Machine-learning estimates, not calculations

Task: estimate the ML-predicted r²SCAN+rVV10 result for a film of hexagonal NbN (10-10) on Ba3MgNb2O9 (01-11) (remark: this method failed a lab check: work of separation).
Answer: work of separation 1.76 J/m²

Q: What does ML-predicted r²SCAN+rVV10 give for a film of ThNi2 (0001) on MgTe2 (100) (remark: this method failed a lab check: work of separation)?
A: The work of separation is 2.14 J/m².

Task: estimate the ML-predicted r²SCAN+rVV10 result for a film of TiSe (10-10) on GaO2H (100) (remark: this method failed a lab check: work of separation).
Answer: work of separation 0.24 J/m²

Task: estimate the ML-predicted r²SCAN+rVV10 result for a film of Pb (100) on WC (10-10).
Answer: work of separation 1.6 J/m²

Task: estimate the ML-predicted r²SCAN+rVV10 result for a film of Ba3As2O8 (01-12) on ZnAl2O4 (110).
Answer: work of separation 1.69 J/m²

Q: What does ML-predicted r²SCAN+rVV10 give for a film of Nb3Te4 (10-10) on Cu2GeTe3 (121)?
A: The work of separation is 0.96 J/m².

Q: What does ML-predicted r²SCAN+rVV10 give for a film of CdCl2 (0001) on Ga2Te5 (100)?
A: The work of separation is 0.15 J/m².

Q: What does ML-predicted r²SCAN+rVV10 give for a film of Pt3Ge (112) on TiRu (100)?
A: The work of separation is 5.36 J/m².

Task: estimate the ML-predicted r²SCAN+rVV10 result for a film of Bi2Al4O9 (100) on K2Te (110).
Answer: work of separation 0.82 J/m²

Task: estimate the ML-predicted r²SCAN+rVV10 result for a film of IrAs3 (110) on Ba2CaWO6 (112).
Answer: work of separation 1.18 J/m²

Task: estimate the ML-predicted r²SCAN+rVV10 result for a film of V3Ge (110) on KMgF3 (100) (remark: this method failed a lab check: work of separation).
Answer: work of separation 1.05 J/m²

Q: What does ML-predicted r²SCAN+rVV10 give for a film of Ta2Ni (211) on KSmS2 (10-14) (remark: this method failed a lab check: work of separation)?
A: The work of separation is 1.78 J/m².